BiHg4Se2F5 (P2_1) was studied in ML-r2SCAN+rVV10, where its cohesive energy with spin-orbit coupling equals 2.53 eV/atom.